Predictions of a model fitted to DFT for materials that may not exist

Calculations on SnFe12Ga2Zr (P4mm) with ML-r²SCAN yield a θD (from mean phonon frequency) of 366 K. With ML-r²SCAN, we obtain for Pt8Pd4V3N (P4/mmm) a universal anisotropic index of 0.31. Calculations on Pt6Ni2Ta (C2/m) with ML-r²SCAN yield a cohesive energy of 6.08 eV per atom. With ML-r²SCAN, we obtain for Rh4Ni3 (I4/mmm) a ρλ of 6.39 ×10⁻¹⁶ Ω m². Calculations on yttrium(III) telluride (R-3m) with ML-r²SCAN+rVV10 shifted to the HSE06 gap yield a limiting efficiency of a 0.5-micrometre-thick solar cell based on the direct absorption spectrum of 7.9 %. With ML-r²SCAN+rVV10 shifted to the HSE06 gap, we obtain for Rh2Ba6AsH3 (C2/m) a birefringence Δn at 589 nm of 0.47. With ML-HSE, we obtain for substitutional Li on the Mg site in ordered Mg0.25Cd0.75Te (P-43m) (remark: further charges may be stable) a (0/-) defect level below the bottom of the conduction band of 1.90 eV. Calculations on VCdSr2S5 (Cmc2_1) with ML-r²SCAN+rVV10 shifted to the HSE06 gap yield a refractive index n (λ → ∞) of 2.49. With ML-r²SCAN shifted to the HSE06 gap, we obtain for Ga2Li2SeS2 (C2/m) a direct optical absorption onset E_onset at 10 μm⁻¹ of 3.72 eV. With ML-r²SCAN, we obtain for Pb3NiAl5 (P6_3/mcm) a reflectance at 650 nm of 69.7 %. With ML-r²SCAN, we obtain for GaPt3C (C2/m) a θ_Debye of 239 K. Calculations on LaScO3 (P6_3/mmc) with ML-HSE yield an αe of 8.6 Å³ per formula unit. With ML-r²SCAN, we obtain for Ir2La2Ge2C (C2/m) a reflectance at 450 nm of 43.2 %. With ML-r²SCAN, we obtain for BeRa2P2 (C2/m) a crystal density of 5.67 g/cm3. With ML-r²SCAN+rVV10 shifted to the HSE06 gap, we obtain for IrNaK2Br6 (R-3) a direct optical absorption onset E_onset at 1 μm⁻¹ of 3.32 eV. With ML-r²SCAN+U and HSE06, we obtain for V3ZnMgPb2KO12 (Cc) a maximum polar LO phonon wavenumber of 966 cm-1. Calculations on AlBeLa3S7 (P6_3) with ML-r²SCAN yield a largest longitudinal piezoelectric charge coefficient of 29.5 pC/N. Calculations on La2N (Cmce) with ML-r²SCAN+rVV10 yield a worst-axis resistivity scaling figure of merit ρ0 × λ of 35.6 ×10⁻¹⁶ Ω m². With ML-r²SCAN+rVV10, we obtain for C16H22Br6F2N2Sn (P-1) a crystal density of 2.41 g/cm3. Calculations on IrNi12FeS10 (Cmmm) with ML-r²SCAN yield a ρλ product along the best axis of 24.0 ×10⁻¹⁶ Ω m². With ML-r²SCAN+rVV10, we obtain for PtPd2Ti6 (I4/m) a reflectance at 650 nm of 62.1 %. Calculations on CrU3B7 (Cmcm) with ML-r²SCAN yield a bulk modulus (K) of 198 GPa. Calculations on Eu2Br5 (C2/c) with ML-r²SCAN+rVV10 yield an electron spin polarisation at εF of 100 %. With ML-r²SCAN, we obtain for Ba6N3Te (P2_1/m) a colour parameter L* of 58.3.